Rough figures, taken from calculations and perturbed at random

We ran approximate HSE06 on the N_O-V_O pair in β-Ga2O3 [C2/m] and found that its +2/+1 charge-state transition energy above the VBM is 1.29 eV.

When Ga on Al's site next to a vacancy of N in wurtzite AlN is calculated with approximate HSE06, the +3/+2 ionization level above the VBM is 0.73 eV.

When a nearest-neighbor pair of a missing phosphorus atom and sulfur in place of one phosphorus atom in ZB InP is calculated with approximate HSE06 (remark: the host may rearrange around S_P–v_P(0)), the transition level for +2/0 relative to the VBM is 0.83 eV.

We ran approximate HSE06 on a Ti atom occupying a Si site in beta-Si3N4 and found that its thermodynamic charge transition level (-1/-2) from the valence band is 5.7 eV.

We ran approximate HSE06 on a N_O substitution paired with Y at a Zr site in HfZrO4 [Pc] (an ordered alloy) and found that its location of ε(0/-2) above the valence band edge is 2.43 eV.

When Mg substituting for Si in the first coordination shell of a single Ti atom replacing Si in 4H-SiC is calculated with approximate HSE06, the E(0/-1) − E_VBM is 0.66 eV.

We ran approximate HSE06 on the C_O-S_O complex in monoclinic HfO2 (remark: a level of C_O–S_O may be missing) and found that its thermodynamic 0/-2 level above the valence band is 3.89 eV.

We ran approximate HSE06 on substitutional N on the O site directly beside an empty Sc lattice site in bixbyite Sc2O3 and found that its ε(+2/+1) − E_V is 2.28 eV.

When the nearest-neighbour pair of substitutional Ge on the Zr site and Y occupying one Zr site in monoclinic ZrO2 is calculated with approximate HSE06 (remark: the host may rearrange around Ge_Zr–Y_Zr(+1)), the thermodynamic +1/0 level above the valence band is -0.4 eV.

We ran approximate HSE06 on the Al_Y-Ge_Y pair in cubic Y2O3 (remark: some electrons of Al_Y–Ge_Y(-3) may be the host's own) and found that its ε(-1/-3) referenced to the valence band edge is 5.18 eV.

We ran approximate HSE06 on the nearest-neighbour pair of substitutional Fe on the Ga site and a single Li atom replacing Ga in wurtzite GaN and found that its transition level for 0/-1 relative to the VBM is 0.44 eV.